Surrogate-model predictions

## rutile tin dioxide, potassium-zinc pair (K_Sn–Zn_Sn)
surrogate HSE06 results
pair binding energy for neutral pair from neutral constituents (isolated defects minus complex): 2.01 eV